ML estimates for possibly hypothetical materials:

According to ML-r2SCAN+rVV10 with HSE06 band edges, C incorporated on the As sublattice (C_{As}) in SrBa₂As₄ in Fdd2, #43 (at the chemical potential limit most favorable to the defect) (remark: further charges may be stable) has a formation energy with the Fermi level at midgap of 3.31 eV.
At the ML model of the study of a defect (r2SCAN, against HSE06's band edges) level, H in an interstitial position (Hᵢ) in GaIn₃O₆ in Ia3̄, #206 (remark: further charges may be stable) shows an energy of formation of the defect with the Fermi energy at the gap centre, in the growth limit that favours it of -0.36 eV.
According to ML-r2SCAN with HSE06 band edges, Sb incorporated on the Ge sublattice (Sb_{Ge}) in olivine-type Mg₂GeS₄ (at the chemical potential limit most favorable to the defect) (remark: further charges may be stable) has a formation energy with the Fermi level at midgap of 0.97 eV.
At the ML-r2SCAN+rVV10 with HSE06 band edges level, O in an interstitial position (Oᵢ) in InP in P6₃mc, #186 (at the chemical potential limit most favorable to the defect) (remark: further charges may be stable) shows a formation energy with the Fermi level at midgap of 1.81 eV.